Formula, Symmetry, Case, Theory, Remark, Result
Ge57S43 glass, -, -, ML-DFT (r2SCAN), a learned potential made the glass, dielectric constant κ (static) 20
Ca2MnSO6, "R3, no. 146", -, ML-DFT (r2SCAN), -, estimated VBM–CBM gap 2.8 eV
HfO2-Ta2O5 glass (molar ratio 69.3:30.7), -, -, ML-r2SCAN+rVV10, a learned potential made the glass, tensile modulus 121 GPa
Sr2Na2NiO2Se2, "I4/mmm, no. 139", "neutral Ni monovacancy, nickel-rich environment", ML-DFT (r2SCAN), -, defect formation enthalpy ΔHf 1.5 eV
BeSiP2, Pca21, (100) surface, ML-DFT (r2SCAN), -, valence band maximum below the vacuum level 5.6 eV
MgZn7O8, Cm, interstitial H, ML-DD-RSH-CAM, further charges may be stable, (0/+) defect level above the top of the valence band 4.2 eV
Zr2VB6, P6/mmm, -, ML-DFT (r2SCAN), -, estimated VBM–CBM gap 0.0 eV
1L-SnO contacted by MoSi2(110), -, -, ML-r2SCAN+rVV10, -, unrelaxed work of separation W_sep 1.3 J m⁻²